These calculated values have been blurred a little, so none is exact

tetragonal germanium dioxide [P4<sub>2</sub>/mnm], interstitial palladium (Pd<sub>i</sub>) diffusion, rutile, doubly positive | approximate DFT-HSE06 | [0 0 1] migration barrier 0.85 eV